1. RuNb2Ge (P63/mmc): ML-r2SCAN meta-GGA fraction of daylight transmitted by a 10-nm-thick film 15.3 %
2. Ba3SiGePt4 (P4/mmm): ML-r2SCAN meta-GGA fraction of daylight transmitted by a 10-nm-thick film 39.8 %
3. WPt7 (P-6m2): ML-r2SCAN meta-GGA fraction of daylight transmitted by a 10-nm-thick film 13.5 %
4. Au2Nb2YCa (I4mm): ML-r2SCAN meta-GGA fraction of daylight transmitted by a 10-nm-thick film 24.5 %
5. CoAl5 (Cm): ML-r2SCAN meta-GGA fraction of daylight transmitted by a 10-nm-thick film 11.0 %
6. EuRh3F (Pm-3m): ML-r2SCAN meta-GGA fraction of daylight transmitted by a 10-nm-thick film 24.8 %
7. Ir6GaAl5 (Cmmm): ML-r2SCAN meta-GGA fraction of daylight transmitted by a 10-nm-thick film 32.4 %
8. Sc4SiRu (P4/mmm): ML-r2SCAN meta-GGA fraction of daylight transmitted by a 10-nm-thick film 27.9 %
9. ZnRhNiZr (F-43m): ML-r2SCAN meta-GGA fraction of daylight transmitted by a 10-nm-thick film 27.9 %
10. Zn17MnSc (I4/m): ML-r2SCAN meta-GGA fraction of daylight transmitted by a 10-nm-thick film 12.4 %
11. V2AlTh (P1): ML-r2SCAN meta-GGA fraction of daylight transmitted by a 10-nm-thick film 16.3 %
12. Cr5Ta2LaGe3 (P-1): ML-r2SCAN meta-GGA fraction of daylight transmitted by a 10-nm-thick film 20.1 %
13. Zn6AuTb2Si4 (R-3m): ML-r2SCAN meta-GGA fraction of daylight transmitted by a 10-nm-thick film 19.2 %
14. Mg4Sc9Ge8Pt4Au2 (P-4m2): ML-r2SCAN meta-GGA fraction of daylight transmitted by a 10-nm-thick film 23.6 %
15. Hf6Cu9Ge3BIr2 (I4/mmm): ML-r2SCAN meta-GGA fraction of daylight transmitted by a 10-nm-thick film 23.3 %
16. Sr2CuPdGa4 (Amm2): ML-r2SCAN meta-GGA fraction of daylight transmitted by a 10-nm-thick film 37.4 %
17. GaMg4Ag3Ca2 (P-4m2): ML-r2SCAN meta-GGA fraction of daylight transmitted by a 10-nm-thick film 41.3 %
18. In3Pt3CuPd2 (P-62m): ML-r2SCAN meta-GGA fraction of daylight transmitted by a 10-nm-thick film 32.2 %
19. LaCo6Ge4 (P-6m2): ML-r2SCAN meta-GGA fraction of daylight transmitted by a 10-nm-thick film 24.0 %
20. WNi3Cu2 (P-3m1): ML-r2SCAN meta-GGA fraction of daylight transmitted by a 10-nm-thick film 16.1 %
21. Nb3NiSe6 (P6322): ML-r2SCAN meta-GGA fraction of daylight transmitted by a 10-nm-thick film 37.2 %
22. AuCsGe (P63/mmc): ML-r2SCAN meta-GGA fraction of daylight transmitted by a 10-nm-thick film 48.9 %
23. Ga5MnHf (P4/mmm): ML-r2SCAN meta-GGA fraction of daylight transmitted by a 10-nm-thick film 18.3 %
24. Y3IrAl3SnGe (P-6): ML-r2SCAN meta-GGA fraction of daylight transmitted by a 10-nm-thick film 21.4 %
25. TaCr3C2 (R-3m): ML-r2SCAN meta-GGA fraction of daylight transmitted by a 10-nm-thick film 18.9 %
26. TaTi3C2 (R-3m): ML-r2SCAN meta-GGA fraction of daylight transmitted by a 10-nm-thick film 28.3 %
27. Au3Sn4 (C2/m): ML-r2SCAN meta-GGA fraction of daylight transmitted by a 10-nm-thick film 16.2 %
28. Ag2SrGe (Pnma): ML-r2SCAN meta-GGA fraction of daylight transmitted by a 10-nm-thick film 20.7 %
29. Pt2Y7S2 (C2/m): ML-r2SCAN meta-GGA fraction of daylight transmitted by a 10-nm-thick film 42.2 %
30. ZrSeTe (R3m): ML-r2SCAN+rVV10 fraction of daylight transmitted by a 10-nm-thick film 50.3 %
31. RhMg4 (I4/m): ML-r2SCAN meta-GGA fraction of daylight transmitted by a 10-nm-thick film 22.4 %
32. CuPtGe (P63/mmc): ML-r2SCAN meta-GGA fraction of daylight transmitted by a 10-nm-thick film 28.8 %